Rough figures, taken from calculations and perturbed at random

rock-salt MgO, Sc-on-Mg substitution immediately neighbouring one Na atom in place of a host Mg atom by approximate HSE06 → binding energy of the neutral pair 6.66 eV
LaAlO3, interstitial Si atom [+4], rhombohedral by approximate r2SCAN (remark: r2SCAN's barrier changed by +0.31 eV from the smaller supercell to the larger, so it may not be converged in the cell's size) → diffusion barrier (in all three dimensions) 0.67 eV
HfZrO4 in Pc, Ta_Hf-O_i complex, an ordered alloy by approximate HSE06 → stabilization energy of the pair in Ta_Hf(+1) + O_i(0) → Ta_Hf–O_i(+1) 0.33 eV
monoclinic HfO2, Y on Hf's site next to interstitial F by approximate HSE06 (remark: Y_Hf–F_i can rearrange into a lower defect; F_i can rearrange into a lower defect) → fixed-charge binding energy for Y_Hf(-1) + F_i(-1) → Y_Hf–F_i(-2) 0.14 eV
tetragonal SrTiO3, aluminum substituting for titanium paired with lanthanum replacing a strontium atom by approximate HSE06 (remark: sensitive to the host's soft mode; the perfect host can distort, which the reference lacks) → E(+2/0) − E_VBM 0.79 eV
wurtzite GaN, substitutional cadmium on the gallium sublattice paired with a fluorine atom at an interstitial site by approximate HSE06 (remark: Cd_Ga–F_i can rearrange into a lower defect; F_i can rearrange into a lower defect) → neutral binding energy 0.67 eV
monoclinic ZrO2, Ca_Zr substitutional defect with substitutional N on the O site as its nearest neighbour by approximate HSE06 (remark: the host may rearrange around Ca_Zr–N_O(0); the host may rearrange around Ca_Zr(0)) → binding energy in the neutral charge state 2.64 eV
c-Si, B replacing a Si atom next to In at a Si site by approximate HSE06 → binding energy evaluated at the valence band's top 0.86 eV